Surrogate-model predictions

Formula & Case & Theory & Result \\
\hline
monoclinic HfO2 & Se-on-O substitution and Co at an interstitial site on neighbouring sites & ML-HSE06 & pair binding energy (Se_O(+4) + Co_i(+3) → Se_O–Co_i(+7)) -1.95 eV \\
4H-SiC & Mg on the Si site beside B in place of one C atom & surrogate HSE06 & binding energy for B_C(-1) + Mg_Si(-1) → B_C–Mg_Si(-2) 0.07 eV \\